## triclinic Cd<sub>4</sub>ZrN<sub>4</sub>(01-1) surface (space group P-1)
ML-r2SCAN meta-GGA results
IP: 4.53 eV

## amorphous Si70Mg30 oxynitride with 36% N
ML-r2SCAN meta-GGA results
remark: a learned potential made the glass
E<sub>form</sub>: -2.19 eV atom⁻¹

## Ti3AgBi3 (space group C2/m)
ML-r2SCAN+rVV10 results
formation energy per atom: -0.16 eV atom⁻¹

## Be4AlPTe4 (space group Cmc21), (110) surface
ML-r2SCAN meta-GGA results
IP: 5.56 eV